Estimated by a model fitted to DFT

1. Al (110) on a Bi<sub>2</sub>O<sub>2</sub>Te (103) substrate: estimated r2SCAN+rVV10 (remark: this method failed a lab check: work of separation) W<sub>sep</sub> 1.2 J m-2
2. Fm-3m Rh(100) on P-3m1 Ta2C(0001): estimated r2SCAN+rVV10 W<sub>sep</sub> 6.8 J m-2
3. hexagonal C (0001) on a VH<sub>2</sub> (111) substrate: estimated r2SCAN+rVV10 W<sub>sep</sub> 0.4 J m-2
4. ThP (100) on a BaNbO<sub>3</sub> (100) substrate: estimated r2SCAN+rVV10 W<sub>sep</sub> 2.4 J m-2